# Output of a DFT surrogate for possibly hypothetical materials (not simulated directly)

1. Li3Pb2PuS6 (C2/m): ML-DFT (r2SCAN) predicted band-gap energy 0.50 eV
2. Ag2ZnSiSe4 (#82), substitutional F impurity at the Se site: ML-hybrid DFT (HSE06) (remark: further charges may be stable) (0/1-) CTL above the VBM 1.64 eV